Predictions of a model fitted to DFT (not calculations)

According to ML-RPBE, the Sc5S6 (201) surface (C2/m, monoclinic) has a RPBE ΔE_ads(*N) of 0.57 eV. At the ML-r2SCAN with HSE06 band edges level, the TiCu2Al/4H-SiC(0001) interface (remark: this method failed a lab check) shows an Ec − EF at the interface of 1.24 eV. According to ML-r2SCAN+rVV10, amorphous Ge–Sb–Se (14 at.% Ge, 46 at.% Sb and 40 at.% Se) (remark: a learned potential made the glass) has a formation energy E_f of -0.06 eV atom⁻¹. According to ML-r2SCAN, the Sc3Hf/a-HfO2 interface (remark: a learned potential made the glass; this method failed a lab check) has an effective work function of 3.37 eV. According to ML-HSE06 with spin-orbit coupling where it matters, over all directions, Fe2GeC2O9 (P2_1, monoclinic) (carriers: electrons) has an electron effective mass of 23.8 mₑ. According to an ML model of a dielectric-dependent hybrid+SOC, the β-Al0.75Ga1.25O3–β-In0.5Ga1.5O3 heterointerface grown on β-AlIn0.5Ga0.5O3(010) (remark: this method failed a lab check) has an Ev(β-Al0.75Ga1.25O3) - Ev(β-In0.5Ga1.5O3) of 0.02 eV. At the ML-HSE06+SOC level, AlAs0.9375Sb0.0625/GaP0.5625Sb0.4375 on GaAs(110) (remark: this method failed a lab check) shows an Ev(AlAs0.9375Sb0.0625) - Ev(GaP0.5625Sb0.4375) of -0.74 eV. According to ML-r2SCAN, Ag2BaPb2UO9 (P-3c1, trigonal) (temperature: 300) has a lattice contribution to the thermal conductivity at 300 K (directional average, single isotope per element, r2SCAN + BTE) of 1.48 W m⁻¹ K⁻¹. According to ML-r2SCAN+U, the Mg6FeGaO9 (0001) surface (P6_3/mmc, hexagonal) has a specific surface energy of 1.62 J/m2. According to ML-HSE06, Ge15H32C5O4 (Pnma, orthorhombic) has an estimated band-gap energy of 4.20 eV. According to ML-HSE06+D3, WO3(N2O4) (P21) has an E_f of -0.86 eV atom⁻¹. According to ML-HSE06, a vacant nitrogen site in Ta7Nb7Si14MoN44 (P1, triclinic) (remark: further charges may be stable) has a trap level Et − Ev (1+/0) of 1.73 eV.